# Properties predicted by machine learning for materials that may not exist (not calculations)

At the ML-r2SCAN with HSE06 band edges level, Nb replacing Ga (Nb_Ga) in chalcopyrite Ga0.5Al0.5N (in the growth limit that most favours this defect) (remark: further charges may be stable) shows a formation energy (E_F = E_g/2) of 2.0 eV.
At the ML-r2SCAN+rVV10 with HSE06 band edges level, substitutional Dy on the Ag site in AgBi2Se3Cl (space group No. 11) (growth conditions most conducive to defect formation) (remark: further charges may be stable) shows a formation energy (E_F = E_g/2) of 0.8 eV.
According to an ML model of the study of a defect (r2SCAN, against HSE06's band edges), an interstitial Ni atom (Ni_i) in ZnBe3Te4 (space group I-42m) (remark: further charges may be stable) has a defect formation energy at mid-gap under the most favorable growth conditions of 1.8 eV.
According to ML-r2SCAN with HSE06 band edges, O vacancy in In2Ga4O9 (space group P-1) (in the growth that favours it most) (remark: further charges may be stable) has a formation energy (E_F = E_g/2) of -0.7 eV.
At the ML-r2SCAN with HSE06 band edges level, Si on As's site in Fr3Cu3As2 (space group R-3m) (in the growth that favours it most) (remark: further charges may be stable) shows a formation energy (E_F = E_g/2) of 1.1 eV.
At the ML-r2SCAN with HSE06 band edges level, N replacing Se (N_Se) in SrCuScSe2S (space group Cmcm) (in the growth limit that most favours this defect) (remark: further charges may be stable) shows a formation energy (E_F = E_g/2) of 2.4 eV.
According to ML-r2SCAN with HSE06 band edges, Ni replacing Sn (Ni_Sn) in Cu2CdSnSe2S2 (space group C2) (in the growth limit that most favours this defect) (remark: further charges may be stable) has a formation energy (E_F = E_g/2) of 1.3 eV.
According to an ML model of the study of a defect (r2SCAN, against HSE06's band edges), S replacing N (S_N) in YAl7N8 (space group Cm) (remark: further charges may be stable) has a defect formation energy at mid-gap under the most favorable growth conditions of 0.9 eV.